# Neural-network predictions for real and hypothetical materials

Calculations on a (11-20)-oriented HgTiO$_3$ surface (No. 160) (from the bulk band edges) with ML-DFT-r2SCAN yield an ionization potential (IP) of 6.45 eV.

Calculations on a-ZrLaHfO$_x$ (Zr:La:Hf = 56:27:17) with ML-DFT-r2SCAN (remark: a learned potential made the glass) yield a static k value of 23.6.

With ML-DFT-r2SCAN, we obtain for Sr$_2$Ni$_6$Ge$_3$ (No. 189) a ΔE$_f$ of -0.30 eV per atom.

With ML-r2SCAN+U+rVV10, we obtain for URb2Br2Cl4 (P-1) an electron band mass of 20.8 m_0.

Calculations on Sb in dilute solid solution in Pd with ML-DFT-r2SCAN yield a solution energy E$_{sol}$ (elemental solute reference) of -1.73 eV.

With ML-r2SCAN+rVV10 with HSE06 band edges, we obtain for P63/mmc TaS2(0001) on R-3c Al2O3(0001) (remark: this method failed a lab check) a Schottky barrier height for electrons of 5.58 eV.

Calculations on the a-SiO$_2$/a-HfO$_2$ interface with Zr–Mo oxide interlayer (cation ratio 75:25) with ML-DFT-r2SCAN (remark: a learned potential made the glass; this method failed a lab check; the HfO2 is largely crystalline) yield a ΔVt of -0.143 V.

Calculations on HgSi$_4$N$_2$H$_4$Br$_2$ (No. 12) with ML-r2SCAN+rVV10 (remark: without LO-TO splitting) yield a maximum zone-center phonon frequency (no LO-TO splitting) of 2910 1/cm.

Calculations on Ca$_2$O(SO$_4$) (No. 14) with ML-DFT-HSE06 yield a high-frequency relative permittivity of 2.61.

Calculations on K$_2$SnP$_2$ (No. 72) with ML-DFT-HSE06 yield an estimated bandgap energy of 2.11 eV.

With ML-DFT-r2SCAN, we obtain for Cs$_4$Ba$_2$Mg$_3$Ag$_2$F$_{16}$ (No. 2) a valence-band hole effective mass of 17.9 m_0.

With ML-HSE06 on a learned potential's paths, we obtain for Ru vacancy diffusion in ZnRu$_2$O$_5$ (No. 63) (ion charge: 2, path: the easiest) a migration energy ΔE$_m$ of 1.79 eV.

Calculations on the PdSn$_3$/InAlAs$_2$(110) interface with ML-DFT-r2SCAN yield an interface energy per unit area of 0.58 J m⁻².

Calculations on W6Ni2In (Immm) with ML-DFT-r2SCAN yield a free-carrier plasma frequency of 3.06 eV.

Calculations on AgCd$_2$BiSe$_2$S$_2$ (No. 8) with ML-HSE06 with spin-orbit coupling yield an estimated bandgap energy of 1.09 eV.

With ML-r2SCAN+rVV10, we obtain for a hexagonal YSi$_2$(10-10)/cubic BaSnO$_3$(110) junction (remark: this method failed a lab check) an interface separation energy of 1.76 J m⁻².

With ML-DFT-r2SCAN, we obtain for the (201) surface of NaLi2In3Se3S3 (I212121) an ionization potential (IP) of 5.83 eV.

With ML-DFT-r2SCAN, we obtain for Na$_5$Ca$_3$Fe$_3$ (No. 81) a ΔE$_f$ of 0.20 eV per atom.

Calculations on amorphous Mg14Ge9Se58Ga19 with ML-r2SCAN+D3 (remark: a learned potential made the glass) yield an energy of formation per atom of -0.65 eV per atom.

Calculations on AlTa$_2$O$_6$ (No. 14) with ML-DFT-r2SCAN yield an electron band mass of 2.47 m_0.

With ML-r2SCAN+rVV10, we obtain for a (011)-oriented Al$_2$Cr$_4$Ru$_3$Se$_5$S$_{10}$ surface (No. 38) a surface energy γ of 1.01 J m⁻².

With ML-DFT-r2SCAN, we obtain for Al–Co–Ta–Mo amorphous alloy (45 at.% Al, 37 at.% Co, 14 at.% Ta and 4 at.% Mo) (remark: a learned potential made the glass) a ΔE$_{form}$ of -0.17 eV per atom.

Calculations on Y$_{10}$Sc$_{18}$Bi$_2$AsO$_5$ (No. 65) with ML-DFT-r2SCAN yield a room-temperature resistivity of 134 μΩ cm.

Calculations on Fd-3m ZnAl2O4(100) on R-3m Ba3V2O8(01-12), fit 2 with ML-r2SCAN+rVV10 with HSE06 band edges yield a VBO (ZnAl$_2$O$_4$ − Ba$_3$V$_2$O$_8$) of -0.47 eV.

With ML-r2SCAN+U, we obtain for Ba$_3$PaV$_2$O$_9$ (No. 8) an electron band mass of 5.2 m_0.

Calculations on amorphous S30Se70 with ML-r2SCAN+D3 (remark: a learned potential made the glass) yield an estimated gap without tail states of 1.84 eV.

Calculations on 2L-Ga$_3$Te$_2$ with ML-r2SCAN+rVV10 (remark: this method failed a lab check) yield a separation work of 0.288 J m⁻².

Calculations on 2L-NbNiS$_4$ with ML-r2SCAN+rVV10 (remark: this method failed a lab check) yield a separation work of 0.349 J m⁻².

Calculations on a (101)-oriented Hf$_{11}$Sc$_{18}$Ti$_{11}$ surface (No. 87) with ML-DFT-r2SCAN yield a work function of 3.44 eV.

Calculations on amorphous germanium hafnium oxide (Hf/(Ge+Hf) = 0.27) with ML-r2SCAN with HSE06's shift (remark: a learned potential made the glass; this method failed a lab check) yield an estimated Tauc gap energy E$_T$ of 4.88 eV.

Calculations on Sr2OS (Pmmn) with ML-DFT-r2SCAN yield a ΔE$_f$ of -2.66 eV per atom.

Calculations on As$_4$Ta$_2$O$_{11}$ (No. 2) with ML-r2SCANh yield a ΔE$_f$ of -2.01 eV per atom.